These calculated values have been blurred a little, so none is exact

## β-Ga2O3 (C2/m), N on O's site next to Si on Ga's site
approximate HSE06 results
remark: N_O–Si_Ga(+5) is lower with its parts further apart; N_O–Si_Ga(+5) has rearranged away from the named sites; the host may rearrange around N_O–Si_Ga(+5); N_O–Si_Ga(+5) may not be converged
(5+/2+) thermodynamic transition level above the valence band edge: 1.03 eV